Estimated by a model fitted to DFT

iron(II,III) oxide (100) (Fd3̄m) on a copper tantalum selenide (110) (P4̄3m) substrate was studied in ML-estimated r2SCAN+rVV10 (remark: this method failed a lab check: work of separation), where its work of separation equals 0.72 J/m².
Within ML-estimated r2SCAN+rVV10, YGa₂ (101̄1) (P6/mmm) on a niobium (111) (Im3̄m) substrate is found to have a work of separation of 3.06 J/m².